RbPbPSe4 (P21/m), As on Se's site
functional: ML-r2SCAN with HSE06 band edges
remark: further charges may be stable
E(0/+) - E_VBM: 0.67 eV

fcc cobalt metal, dilute V impurity
functional: ML-DFT-r2SCAN
solution energy referenced to the solute's elemental chemical potential: -0.39 eV

Sr3In2O6 (I4/mmm), Sr migration by the interstitial mechanism, charge: 2, path: the easiest
functional: ML-r2SCAN on a learned potential's paths
diffusion barrier: 0.61 eV

Fe₃ClO₂F₃ (No. 29)
functional: ML-DFT-HSE06
estimated band gap Eg: 1.88 eV